| compound | symmetry | case | method | remark | result |
|---|---|---|---|---|---|
| crystalline Zr3ScC4 in contact with a-Al2O3, with 4.5 interfacial O atoms per nm² | - | - | ML-r²SCAN | a learned potential made the glass | unrelaxed work of separation 2.69 J m⁻² |
| amorphous Ga61Si39 oxide | - | - | ML-HSE06 | a learned potential made the glass | estimated gap with tail states 4.72 eV |
| H in Cu at 700 K | - | - | ML-r²SCAN | - | free energy of grain boundary segregation -0.20 eV |
| Bi8Ga15IrO36 | P2 | - | ML-r²SCAN | - | bulk modulus B0 95 GPa |
| CaTiSi2O7 | Cmcm | neutral Si vacancy (VSi), silicon-rich environment | ML-r²SCAN | - | ΔEf 12.95 eV |
| a-In8P40Te52 | - | - | ML-r²SCAN+rVV10 | a learned potential made the glass | energy of formation ΔEf 0.08 eV per atom |
| CaO (calcium oxide) | Fm-3m | Fe incorporated on the Ca sublattice (FeCa) | ML-HSE06 | further charges may be stable | acceptor ionization energy (-/0) 4.55 eV |
| largely disordered Ir3Al in contact with a-Al2O3 | - | - | ML-r²SCAN | a learned potential made the glass | unrelaxed work of separation 2.28 J m⁻² |